| formula | symmetry | system | theory | remark | result |
|---|---|---|---|---|---|
| lanthanum pyrosilicate | P-1 | point defect Zr_La, at the chemical potential limit most favorable to the defect | ML-r2SCAN with HSE06 band edges | further charges may be stable | defect formation energy at mid-gap 0.6 eV |
| Cr2O8PoSe | C2/c | point defect O_i, at the chemical potential limit most favorable to the defect | ML-r2SCAN+rVV10 with HSE06 band edges | further charges may be stable | defect formation energy at mid-gap 2.6 eV |
| K4Mo4O16Th | C2/c | point defect O_i, at the chemical potential limit most favorable to the defect | ML-r2SCAN with HSE06 band edges | further charges may be stable | defect formation energy at mid-gap 2.1 eV |
| Ba4Nb2O12Te | R3m | point defect N_Te, at the chemical potential limit most favorable to the defect | ML-r2SCAN with HSE06 band edges | further charges may be stable | defect formation energy at mid-gap 4.6 eV |
| tetragonal hafnium dioxide | - | point defect Sc_Hf, at the chemical potential limit most favorable to the defect | ML-r2SCAN with HSE06 band edges | further charges may be stable | defect formation energy at mid-gap -0.4 eV |
| Cu2In2S5Zn | Cm | point defect Fe_In | an ML model of the study of a defect (r2SCAN, against HSE06's band edges) | further charges may be stable | defect formation energy at mid-gap under the most favorable growth conditions 0.1 eV |
| Cd3HgTe4 | P-43m | point defect N_Te, at the chemical potential limit most favorable to the defect | ML-r2SCAN+rVV10 with HSE06 band edges | further charges may be stable | defect formation energy at mid-gap 3.7 eV |
| Pr2Si2O7 | P21/c | interstitial C | an ML model of the study of a defect (r2SCAN, against HSE06's band edges) | further charges may be stable | defect formation energy at mid-gap under the most favorable growth conditions 4.3 eV |
| In2O7Ti2 | C2/m | point defect Tm_In, at the chemical potential limit most favorable to the defect | ML-r2SCAN with HSE06 band edges | further charges may be stable | defect formation energy at mid-gap 0.2 eV |
| GeO4Sn | I41md | point defect Sb_Ge, at the chemical potential limit most favorable to the defect | ML-r2SCAN with HSE06 band edges | further charges may be stable | defect formation energy at mid-gap -1.3 eV |
| BaN10Si7 | Pc | point defect P_Si, at the chemical potential limit most favorable to the defect | ML-r2SCAN with HSE06 band edges | further charges may be stable | defect formation energy at mid-gap 0.5 eV |
| HgTe3Zn2 | Cmc21 | point defect Te_Zn, at the chemical potential limit most favorable to the defect | ML-r2SCAN+rVV10 with HSE06 band edges | further charges may be stable | defect formation energy at mid-gap 1.6 eV |